Estimates for ideal, clean interfaces

With ML-r²SCAN+rVV10, we obtain for aluminum(111)/potassium tetrachloropalladate(II) (100) (remark: this method failed a lab check: work of separation) a work of separation of 0.4 J m⁻².
With ML-r²SCAN+rVV10, we obtain for zirconium nitride (100)/thorium monotelluride (110) a work of separation of 1.44 J m⁻².
Calculations on silicon carbide (100) (F-43m)/mercuric iodide (001) with ML-r²SCAN+rVV10 yield a work of separation of 1.94 J m⁻².
With ML-r²SCAN+rVV10, we obtain for RbSmSe2(10-11)/lead sulfide (100) a work of separation of 0.37 J m⁻².